ML estimates for materials that may not exist (not simulated directly):

CoGe [Pnma] by ML-DFT (r2SCAN) => unscreened Drude plasma energy 2.38 eV
monoclinic intermetallic Al$_{2}$TiPd$_{8}$ [C2/m] by ML-DFT (r2SCAN) => unscreened Drude plasma energy 3.25 eV
cubic manganese cobalt silicide (Mn$_{4}$Co$_{5}$Si$_{4}$) [P$\bar{4}$3m] by ML-DFT (r2SCAN) => unscreened Drude plasma energy 2.47 eV
tetragonal intermetallic AuRh$_{5}$Zn$_{4}$ [P4/mmm] by ML-DFT (r2SCAN) => unscreened Drude plasma energy 5.76 eV
orthorhombic intermetallic Tb$_{9}$Y$_{3}$Nb$_{12}$Rh$_{8}$ [Fdd2] by ML-DFT (r2SCAN) => unscreened Drude plasma energy 2.21 eV
rhombohedral intermetallic Mg$_{5}$Sc$_{9}$Ti$_{6}$Pd$_{20}$ [R$\bar{3}$m] by ML-DFT (r2SCAN) => unscreened Drude plasma energy 2.93 eV
Ca2Zn15In2 [R-3m] by ML-DFT (r2SCAN) => unscreened Drude plasma energy 4.56 eV
RaAcCu4Sn3Ge [P-4m2] by ML-DFT (r2SCAN) => unscreened Drude plasma energy 4.33 eV
hexagonal intermetallic Zr$_{2}$Pd$_{3}$Zn [P6$_{3}$/mmc] by ML-DFT (r2SCAN) => unscreened Drude plasma energy 3.50 eV
tetragonal intermetallic Zn$_{2}$TiIn [P4/mmm] by ML-DFT (r2SCAN) => unscreened Drude plasma energy 4.07 eV
Ba3Ga4Ge4 [C2/m] by ML-DFT (r2SCAN) => unscreened Drude plasma energy 2.92 eV
monoclinic lanthanum indium aluminum selenide (La$_{6}$InAl$_{2}$Se$_{3}$) [C2/m] by ML-DFT (r2SCAN) => unscreened Drude plasma energy 2.28 eV
tetragonal manganese phosphide (Mn$_{3}$P) [I$\bar{4}$] by ML-DFT (r2SCAN) => unscreened Drude plasma energy 1.30 eV
CuTeCl [P42/mmc] by ML-r2SCAN+rVV10 => unscreened Drude plasma energy 2.88 eV
monoclinic intermetallic Mg$_{6}$Cu$_{5}$In [P2/m] by ML-DFT (r2SCAN) => unscreened Drude plasma energy 7.07 eV
rhombohedral lanthanum aluminum germanide (La$_{2}$Al$_{2}$Ge$_{3}$) [R$\bar{3}$m] by ML-DFT (r2SCAN) => unscreened Drude plasma energy 2.45 eV
GaAu2Zn3 [P-1] by ML-DFT (r2SCAN) => unscreened Drude plasma energy 6.58 eV
Li2PdH3 [Cmcm] by ML-DFT (r2SCAN) => unscreened Drude plasma energy 4.21 eV
orthorhombic intermetallic Bi$_{3}$Cu [Imm2] by ML-DFT (r2SCAN) => unscreened Drude plasma energy 5.89 eV
NbPdZn2 [P4mm] by ML-DFT (r2SCAN) => unscreened Drude plasma energy 5.27 eV
PdNbAuSi [R3m] by ML-DFT (r2SCAN) => unscreened Drude plasma energy 3.54 eV
La2YSnSe4 [P2/m] by ML-r2SCAN+rVV10 => unscreened Drude plasma energy 3.41 eV
rhombohedral La$_{4}$Y$_{6}$MnAl$_{6}$Cr [R3] by ML-DFT (r2SCAN) => unscreened Drude plasma energy 1.66 eV
orthorhombic yttrium cobalt rhodium boride (Y$_{2}$Co$_{2}$RhB$_{6}$) [Cmmm] by ML-DFT (r2SCAN) => unscreened Drude plasma energy 2.83 eV
monoclinic intermetallic Ba$_{6}$RhAu$_{2}$ [P2$_{1}$/c] by ML-DFT (r2SCAN) => unscreened Drude plasma energy 1.60 eV
orthorhombic Y$_{2}$ScPtAl$_{3}$C$_{2}$ [Amm2] by ML-DFT (r2SCAN) => unscreened Drude plasma energy 3.13 eV
orthorhombic intermetallic SnIrGa$_{4}$ [Pmma] by ML-DFT (r2SCAN) => unscreened Drude plasma energy 4.24 eV
rhombohedral Hf$_{2}$GeO [R3m] by ML-DFT (r2SCAN) => unscreened Drude plasma energy 2.21 eV
tetragonal manganese aluminum germanide (Mn$_{2}$AlGe) [P4/mmm] by ML-DFT (r2SCAN) => unscreened Drude plasma energy 3.89 eV
orthorhombic chromium rhodium boride (CrRh$_{4}$B$_{2}$) [Cmmm] by ML-DFT (r2SCAN) => unscreened Drude plasma energy 4.20 eV
monoclinic indium gallium antimonide (In$_{8}$Ga$_{2}$Sb) [C2/m] by ML-DFT (r2SCAN) => unscreened Drude plasma energy 6.88 eV
orthorhombic La12Ce2NdAs6P3 [#65] by ML-r2SCAN+rVV10 => unscreened Drude plasma energy 1.91 eV